Estimates, from a fitted model

For each compound: ML-estimated band gap [eV]; ML-estimated highest phonon frequency [cm⁻¹]; ML-estimated Young's modulus E [GPa]
niobium titanium sulfide Nb0.28Ti0.72S2 = 0.44 390 69
P2PbS6 = 2.44 610 34.4
K2HgSe2 = 2.38 210 25.1
potassium neodymium oxide KNdO2 = 5.07 430 115
Na2Mg3Ge2S8 = 3.33 440 51
La2PtS5 = 1.43 370 94
LiCl0.84O0.16 = 7.23 390 55
rubidium sodium lanthanum chloride Rb2NaLaCl6 = 6.59 260 23.4
cesium aluminum indium telluride CsAl0.75In0.25Te2 = 2.20 350 17.9
Bi1.98N0.02Te2Se = 0.25 170 47.8
SmGa3(BiO3)4 = 3.09 740 102
cesium rubidium terbium chloride Cs2RbTbCl6 = 6.60 270 21.3
Zn0.9Ga0.3P0.1S0.7 = 2.31 380 89
gallium zinc oxide Ga1.91Zn0.09O3 = 4.98 770 216
Ba3Sr0.2Ca0.8Nb2O9 = 3.75 820 178
Ag3VO3S = 1.63 810 35.6